About these data: all values are estimated by a machine-learned model of the named method and are neither calculated nor measured. Some random noise has been added.

The value we adopt for the surrogate r²SCAN bulk-to-interface transfer energy (dopant energy at the best interface site minus that in the semiconductor) of the Ru_i defect at the interface that Si(110) forms with Mo (remark: an idealized interface) is -3.00 eV.
The surrogate r²SCAN data give the dopant segregation energy (best interface site relative to the semiconductor interior, negative if the interface is preferred) for the Be-on-Si substitution where TiB2 meets Si(111) (remark: an idealized interface) as about -1.4 eV.
The surrogate r²SCAN number for the bulk-to-interface segregation energy of an interstitial Pd atom at the Lu/Si(110) interface (remark: an idealized interface) is -2.7 eV.
The interfacial segregation energy obtained with surrogate r²SCAN for the Zr interstitial in the interfacial region of Mo/Si(001) (remark: an idealized interface) is about -2.2 eV.
The best-site segregation energy (interface minus semiconductor interior) that surrogate r²SCAN assigns to an extra Pt atom between lattice sites at an interface site in the Rh/Ge(001) stack (remark: an idealized interface) is -1.6 eV.
The segregation energy (dopant energy at the best interface site minus that inside the semiconductor) that surrogate r²SCAN assigns to In occupying one Ge site at the interface that Ge(110) forms with CuAl2 (remark: an idealized interface) is about -1.02 eV.
Density functional theory with surrogate r²SCAN puts the segregation energy (final minus initial energy as the dopant leaves the semiconductor interior for the best interface site) for As on a host lattice site located at the Ge(001)/RhSi (FeSi type) boundary (remark: an idealized interface) at -1.1 eV.
For a system consisting of an extra Nb atom between lattice sites at the junction of VN and Si(001) (remark: an idealized interface), the surrogate r²SCAN energy of segregation (dopant at the optimal interface site minus dopant in the semiconductor) is -2.25 eV.
Property: interfacial segregation energy (energy at the preferred interface site, taking the semiconductor interior as zero); system: the WGe2/Si(111) heterointerface hosting the Al_i defect (remark: an idealized interface); surrogate r²SCAN value: about -2.6 eV.
The short answer is that the surrogate r²SCAN interface segregation energy (referenced to the dopant inside the semiconductor, negative if the best interface site attracts it) for a single Pt interstitial at the Ti5Sn3/Si(111) interface (remark: an idealized interface) is -3.5 eV.
Our surrogate r²SCAN estimate of the interface segregation energy (referenced to the dopant inside the semiconductor, negative if the best interface site attracts it) for an extra Fe atom between lattice sites at the interface of Si(110) with an overlayer of TaV2 (relaxed from COD 1527465) (remark: an idealized interface) is -2.8 eV.
We consider Be on a host lattice site in the interfacial region of PdSn (relaxed from COD 9008938)/Si(111) (remark: an idealized interface), for which the surrogate r²SCAN dopant segregation energy (positive if the dopant prefers the semiconductor interior to every interface site) is -1.69 eV.
We consider the Ru_i defect at the interface of Si(111) with an overlayer of TiB2 (remark: an idealized interface), for which the surrogate r²SCAN interfacial segregation energy is about -2.03 eV.
In the surrogate r²SCAN description of Bi at a site normally held by Si at the buried interface of a-Tm0.7Al0.3O0.91N0.39-covered SiGe3(001) (remark: an idealized interface; a learned potential made the glass), the dopant segregation energy (best interface site relative to the semiconductor interior, negative if the interface is preferred) is -1.54 eV.
The short answer is that the surrogate r²SCAN segregation energy (final minus initial energy as the dopant leaves the semiconductor interior for the best interface site) for the Hf2Ga/SiGe(001) interface with the N interstitial (remark: an idealized interface) is about -3.3 eV.
According to surrogate r²SCAN, the segregation energy per atom (most stable interface position minus a position inside the semiconductor) for the VGe2 (CrSi2 type)/Si(001) interface with a single S atom replacing Si (remark: an idealized interface) equals -2.4 eV.
In surrogate r²SCAN, the interface segregation energy (referenced to the dopant inside the semiconductor, negative if the best interface site attracts it) associated with substitutional Te at the interface between Hf and Si(110) (remark: an idealized interface) is -2.4 eV.
